Estimates from a network trained on simulations for known or invented materials (not simulated directly):

When Cs5F6K in P3m1, #156 is calculated with ML-r2SCAN, the mean electron effective mass is 0.47 m_e. We ran ML-HSE06 on PtAl3O6H2 in P-3m1 and found that its predicted band gap is 0.27 eV.